crystal  symmetry  system  method  remark  result
RbLuTe2  R-3m  (10-14) surface, from the bulk band edges  ML-hybrid DFT (HSE06)  -  ionization energy 4.6 eV
monolayer BiOI on Y(10-10)  -  -  ML-r2SCAN+rVV10 with HSE06 band edges  this method failed a lab check  n-type barrier height -0.7 eV
Pd(111) on top of matlockite-structured BiOCl(001)  -  -  ML-r2SCAN+rVV10 with HSE06 band edges  -  n-type barrier height 0.2 eV
melt-quenched amorphous Ti-doped ZrO$_{2}$ (8 cation % Ti)  -  -  ML-r2SCAN+rVV10  a learned potential made the glass  modulus of elasticity in tension 140 GPa
Y5CoSb2  Pnma  -  ML-r2SCAN+rVV10  -  estimated electronic band gap 0.0 eV
melt-quenched amorphous tin phosphorus oxide (Sn$_{0.7}$P$_{0.3}$O$_{2.15}$)  -  -  ML-r2SCAN+rVV10  a learned potential made the glass  energy of formation -1.9 eV/atom
Al0.1875Ga0.8125N/ZnO on ZnO(0001)  -  -  ML-HSE06 + SOC  this method failed a lab check  conduction band step from Al$_{0.1875}$Ga$_{0.8125}$N to ZnO -0.5 eV
melt-quenched amorphous Sn-Si-Ga-O (cation ratio Sn:Si:Ga = 91:7:2)  -  -  ML-DFT (r2SCAN)  a learned potential made the glass  low-frequency dielectric constant 14
orthorhombic Y$_{4}$Ga$_{5}$Pd$_{5}$Ru$_{6}$  No. 31  (010) face  ML-DFT (r2SCAN)  -  E$_{surf}$ 1.6 J/m²
amorphous Ti41Zr30Hf29 oxide  -  -  ML-r2SCAN+rVV10  a learned potential made the glass  modulus of elasticity in tension 135 GPa
monoclinic CsSr$_{4}$YAs$_{4}$  No. 9  interchange of one Cs atom and one Y atom, charge: 0  ML-DFT (r2SCAN)  -  swap energy ΔE$_{swap}$ for two nearby atoms 1.6 eV
hexagonal Ti$_{2}$AlN(0001) deposited on tetragonal Ag$_{2}$BaGeS$_{4}$(110)  -  -  ML-r2SCAN+rVV10 with HSE06 band edges  this method failed a lab check  n-type barrier height 0.5 eV
orthorhombic Cu$_{2}$HgGeS$_{4}$  No. 31  Na$_{\mathrm{Hg}}$ center, at the chemical potential limit most favorable to the defect  ML-r2SCAN with HSE06 band edges  further charges may be stable  defect formation enthalpy with the Fermi energy at midgap 0.4 eV
orthorhombic Sr$_{5}$Ge$_{2}$Te$_{2}$  No. 64  (130) face  ML-r2SCAN+rVV10  -  E$_{surf}$ 0.7 J/m²
cubic Ca$_{3}$Ag$_{8}$  No. 229  (100) face  ML-DFT (r2SCAN)  -  E$_{surf}$ 0.8 J/m²
monoclinic Pa$_{2}$Se$_{5}$  No. 15  -  ML-r2SCAN+rVV10  -  conduction-band effective mass 6 m₀
amorphous Sb26Ge8Ga9S57  -  -  ML-r2SCAN+D3  a learned potential made the glass  ΔE$_{f}$ -0.3 eV/atom
monoclinic BiAsO$_{3}$  No. 7  -  ML-r2SCAN+D4  -  static dielectric constant 17
cubic YH$_{2}$(111)/monoclinic As$_{2}$Te$_{3}$(100) interface  -  -  ML-r2SCAN+rVV10  this method failed a lab check  interfacial work of separation 1.2 J/m²
melt-quenched amorphous Si$_{23.7}$Al$_{12.7}$O$_{57.9}$N$_{5.7}$  -  -  ML-r2SCAN with HSE06's shift  a learned potential made the glass; this method failed a lab check  estimated Tauc gap energy E$_{T}$ 6.1 eV
trigonal Ho$_{2}$Si$_{3}$Hg$_{2}$O$_{11}$  No. 147  -  ML-DFT (r2SCAN)  -  m$_{h}$* 4 m₀
orthorhombic Gd$_{7}$Ti$_{2}$Te$_{2}$  No. 44  -  ML-hybrid DFT (HSE06)  -  estimated electronic band gap 0.0 eV
melt-quenched amorphous Ta$_{16.5}$Si$_{14.8}$Mg$_{2.4}$O$_{53.1}$N$_{13.3}$  -  -  ML-hybrid DFT (HSE06)  a learned potential made the glass  estimated energy gap including band tails 3.6 eV
monoclinic Sc$_{2}$Mg$_{2}$Zn$_{3}$  No. 12  -  ML-DFT (r2SCAN)  -  E$_{f}$ -0.2 eV/atom
Ba2OSe  P4/nmm  neutral O vacancy, O-rich  ML-DFT (r2SCAN)  -  defect formation enthalpy ΔH$_{f}$ 5.8 eV
amorphous SiO2/HfO2 with an oxide layer of 50% Sc and 50% Ho  -  -  ML-DFT (r2SCAN)  a learned potential made the glass; this method failed a lab check; the HfO2 is largely crystalline  ΔVt -0.24 V
tetragonal TaRh$_{3}$Al$_{2}$  No. 123  (211) face  ML-r2SCAN+rVV10  -  E$_{surf}$ 2.9 J/m²
BeNiTi2O6  R3  -  ML-hybrid DFT (HSE06)  -  estimated electronic band gap 4.3 eV
hexagonal AmTe  No. 194  -  ML-DFT (r2SCAN)  -  direction-averaged coefficient of linear thermal expansion (CLTE) at 300 K 16 10⁻⁶/K
ZnB2O4  C2/c, #15  -  ML-DFT (r2SCAN)  -  estimated electronic band gap 5.3 eV
triclinic HfTa$_{18}$Sb$_{2}$Pd$_{9}$W$_{3}$  No. 1  (01$\bar{1}$) face  ML-DFT (r2SCAN)  -  r2SCAN-calculated oxygen adsorption energy ΔE_O -2.8 eV
cubic NiAl  No. 198  Al hopping between interstitial positions, path: the easiest  ML-r2SCAN on a learned potential's paths  -  migration barrier 0.3 eV